Surrogate-model predictions

Task: estimate the ML-predicted HSE06 result for a $\mathrm{K_{i}}$-$\mathrm{Be_{i}}$ pair in α-Al$_{2}$O$_{3}$.
Answer: association energy (($\mathrm{Be_{i}}$–$\mathrm{K_{i}}$)[+] from $\mathrm{Be_{i}}$[0] + $\mathrm{K_{i}}$[+], positive = bound) 0.51 eV

Q: What does ML-HSE06 give for a $\mathrm{V_{Si}}$-$\mathrm{Sn_{Si}}$ pair in β-N$_{4}$Si$_{3}$ (No. 176)?
A: The association energy (($\mathrm{Sn_{Si}}$–$\mathrm{V_{Si}}$)[2-] from $\mathrm{Sn_{Si}}$[0] + $\mathrm{V_{Si}}$[2-], positive = bound) is 0.75 eV.

Q: What does ML-predicted HSE06 give for a $\mathrm{F_{i}}$-$\mathrm{Zn_{In}}$ pair in CuAu-I ordered In$_{0.5}$Ga$_{0.5}$As (atomically ordered alloy)?
A: The association energy (E$_{F}$ at the CBM, positive = bound) is -0.36 eV.

Task: estimate the ML-estimated HSE06 result for Al on Si's site next to F on C's site in 4H-SiC (P63mc) (remark: shallow levels aren't counted).
Answer: transition level ε(2+/0) measured from the VBM 1.56 eV

Q: What does surrogate HSE06 give for Mg on Ti's site next to Zn on Ti's site in rutile TiO2 (P42/mnm)?
A: The association energy (E$_{F}$ at midgap, positive = bound) is -0.26 eV.

Task: estimate the ML-predicted HSE06 result for Sr on Hf's site next to interstitial Na in HfZrO4 (Pc) (an ordered alloy) (remark: shallow levels aren't counted).
Answer: transition level ε(2+/+) measured from the VBM 0.54 eV

Q: What does ML-HSE06 give for Li on W's site next to Zr on W's site in 2H-WS2 (P63/mmc) (remark: shallow levels aren't counted)?
A: The transition level ε(0/-) measured from the VBM is 0.06 eV.

Task: estimate the surrogate HSE06 result for a $\mathrm{N_{i}}$-$\mathrm{Zn_{Si}}$ pair in diamond cubic Si (remark: shallow levels aren't counted).
Answer: transition level ε(+/0) measured from the VBM 0.28 eV